Estimates for ideal, clean interfaces

compound & theory & remark & W_sep [J/m2] \\
\hline
cubic ScAl₃(100)/orthorhombic PdS₂(001) & estimated r2SCAN+rVV10 & this method failed a lab check: work of separation & 1.36 \\
tetragonal TbPO₄(110)/orthorhombic AlGaN₂(110) [wurtzite (10-10)] & estimated r2SCAN+rVV10 & - & 1.26 \\